Predictions of a model fitted to DFT for real and hypothetical materials (not calculations)

ML-DFT (r2SCAN) run on As3La3Ni2 (No. 63) finished: ε_2^inter(1.5 eV) = 15.9
ML-DFT (r2SCAN) run on Al8CuF2Zn (No. 131) finished: ε_2^inter(1.5 eV) = 27.4
ML-DFT (r2SCAN) run on Al3Mg2Zr (No. 123) finished: ε_2^inter(1.5 eV) = 33.3
ML-DFT (r2SCAN) run on Hf5Ru4In (P4/mmm) finished: ε_2^inter(1.5 eV) = 27.1